Estimates for ideal, clean interfaces

P-6m2 NbN(10-11) on Im-3m Nb(110) by estimated r2SCAN+rVV10 → work of separation 4.39 J/m²
B2 TiRe(100) grown on monoclinic As2Te3(001) by estimated r2SCAN+rVV10 (remark: this method failed a lab check: work of separation) → work of separation 3.35 J/m²
hexagonal CuS(0001) grown on cubic Nb3Ge(111) by estimated r2SCAN+rVV10 → work of separation 4.1 J/m²
cubic SrTiO3(110) grown on cubic Ge(110) by estimated r2SCAN+rVV10 → work of separation 1.27 J/m²
face-centered cubic Ag(110) grown on tetragonal HfH2(101) by estimated r2SCAN+rVV10 → work of separation 1.93 J/m²
Cu3Au(111) on top of Ta2O5(100) by estimated r2SCAN+rVV10 (remark: this method failed a lab check: a work of adhesion's change between two substrates) → work of separation 1.05 J/m²
orthorhombic Ba2ZnBi2(011) grown on tetragonal BaWO4(101) by estimated r2SCAN+rVV10 → work of separation 0.68 J/m²
Fm-3m Au(110) on Fm-3m SrF2(111) by estimated r2SCAN+rVV10 (remark: this method failed a lab check: work of separation) → work of separation 0.49 J/m²
trigonal HfSe2(0001) grown on α-Bi2Ti4O11(201) by estimated r2SCAN+rVV10 → work of separation 0.42 J/m²
cubic Nb3Sn(110) grown on tetragonal TiSb2(101) by estimated r2SCAN+rVV10 → work of separation 3.27 J/m²
cubic Mo3Ge(100) grown on NaCl-type ThSe(100) by estimated r2SCAN+rVV10 → work of separation 2.32 J/m²
I4/mmm HfH2(112) on Fm-3m Mg2Sn(110) by estimated r2SCAN+rVV10 (remark: this method failed a lab check: work of separation) → work of separation 1.65 J/m²